ML-r2SCAN with spin–orbit coupling predicts that monoclinic MgAg2HfCl8 (space group P2/m, monoclinic) has a band gap Eg including spin-orbit coupling (r2SCAN) of 2.4 eV.
ML-r2SCAN with spin–orbit coupling gives monoclinic NF4SCN (space group P21/c, monoclinic) a band gap Eg including spin-orbit coupling (r2SCAN) of 5.0 eV.
ML-r2SCAN with spin–orbit coupling gives tetragonal AcSbOS2 (space group P4/nmm, tetragonal) a band gap Eg including spin-orbit coupling (r2SCAN) of 0.3 eV.
ML-r2SCAN with spin–orbit coupling gives Rb2AgScF6 (space group R3) a band gap Eg including spin-orbit coupling (r2SCAN) of 3.7 eV.